Surrogate-model predictions

[estimated r2SCAN+rVV10] P4mm BaTiO3(110)/Fm-3m RbF(100) stack: work of separation = 0.4 J/m²
[estimated r2SCAN+rVV10] P4/mmm MnPd(001)/P63/mmc Al5C3N(0001) stack (remark: this method failed a lab check: work of separation): work of separation = 1.79 J/m²
[estimated r2SCAN+rVV10] P21/c Co2Al9(101) on R3m MoS2(0001) (remark: this method failed a lab check: work of separation): work of separation = 1.18 J/m²
[estimated r2SCAN+rVV10] P-6m2 TaN(10-10)/Pnma PbBi2S4(001) stack (remark: this method failed a lab check: work of separation): work of separation = 0.45 J/m²
[estimated r2SCAN+rVV10] I4/mcm W5Si3(100) on P63/mmc Ru(10-11): work of separation = 3.81 J/m²
[estimated r2SCAN+rVV10] C2/m NbTe2(20-1)/Pm-3m LaCd(111) stack: work of separation = 1.62 J/m²
[estimated r2SCAN+rVV10] Fddd TiSi2(001)/P6/mmm TiB2(10-11) stack: work of separation = 3.49 J/m²
[estimated r2SCAN+rVV10] P63/mmc Nb4AlC3(0001)/R-3c InF3(01-12) stack (remark: this method failed a lab check: work of separation): work of separation = 2.17 J/m²
[estimated r2SCAN+rVV10] Pm-3m LaSn3(111)/R-3m KErS2(0001) stack (remark: this method failed a lab check: work of separation): work of separation = 0.28 J/m²
[estimated r2SCAN+rVV10] Re(0001) on CaO(110) (rock salt structure) (remark: this method failed a lab check: a work of adhesion's change between two substrates): work of separation = 1.65 J/m²
[estimated r2SCAN+rVV10] Pm-3m HoTl(110) on Immm V3B4(001): work of separation = 3.3 J/m²
[estimated r2SCAN+rVV10] Pm-3n Nb3Sn(100)/Pm-3m TiIr3(100) stack: work of separation = 5.56 J/m²
[estimated r2SCAN+rVV10] Pnma BaCu2S2(101)/R-3m RbHoS2(0001) stack: work of separation = 0.61 J/m²
[estimated r2SCAN+rVV10] R-3m Ba2NF(10-14)/P42/mnm SnO2(101) stack: work of separation = 1.45 J/m²
[estimated r2SCAN+rVV10] Fm-3m Cu(110)/Pnnm PtO2(010) stack (remark: this method failed a lab check: work of separation): work of separation = 3.21 J/m²
[estimated r2SCAN+rVV10] F-43m YPtSb(110)/P-4m2 CdZnTe2(100) [zincblende (110)] stack: work of separation = 1.31 J/m²